Estimates, from a fitted model

For each compound: ML-estimated coefficient of thermal conductivity [W/(m K)]; ML-estimated bulk modulus [GPa]; ML-estimated point of fusion [K]
Mg2TiRuO6 is 3.9 167 1800
K0.1Na0.9MgBi is 2.1 28.9 940
monoclinic Au0.6Dy1.4Ge2O7 (C2/m) is 3.3 115 1600
Mo0.82Ta0.18Se2 is 8 52 1500
As5In4PSnZn is 3.5 60 1100
Sc0.95Eu0.05BO3 is 14 166 1900
Zr1.06Y0.06Ir0.98Sb0.9 is 5.7 160 2100
InCoSb2 is 21 85 990